Estimated by a model fitted to DFT

surrogate HSE06 predicts that Ta substituting for Hf next to a Li atom at an interstitial site in HfO2 [Pca21] has an energy released by the reaction Ta_Hf(-4) + Li_i(-1) → Ta_Hf–Li_i(-5) of 0.74 eV. estimated HSE06 predicts that Ge on Zr's site next to Sn on Zr's site in monoclinic ZrO2 (remark: shallow levels aren't counted) has a CBM-referenced depth of ε(+1/0) of 4.61 eV. ML-estimated HSE06 gives the 1NN complex of substitutional Ge on the Al site with an interstitial Na atom in α-Al2O3 a binding energy for Ge_Al(+1) + Na_i(+1) → Ge_Al–Na_i(+2) of -0.36 eV. surrogate HSE06 gives the In_Si substitutional defect paired with a single C vacancy at nearest-neighbour distance in 4H-SiC [P63mc] an energy gain upon In_Si(-1) + v_C(-1) → In_Si–v_C(-2) of 1.5 eV. ML-HSE06 gives the first-neighbour pair formed by the Br-on-O substitution and the Cd-on-Zn substitution in wurtzite ZnO [P63mc] a charge-conserving binding energy for Br_O(+1) + Cd_Zn(0) → Br_O–Cd_Zn(+1) of 0 eV. ML-HSE06 predicts that a complex of a Nb_Si substitution and a vacant O site in alpha-quartz SiO2 [P3221] (remark: shallow levels aren't counted) has a position of the +1/0 level above the VBM of 4.33 eV. surrogate HSE06 gives the nearest-neighbour configuration of a single B atom replacing In and substitutional Be on the In site in zinc-blende InP a binding energy (positive if they attract) (between neutral defects) of -0.16 eV. surrogate HSE06 gives a Cd_Ga substitution paired with P at an O site in beta-Ga2O3 [C2/m] a pair binding energy at total charge 0 of 0.51 eV.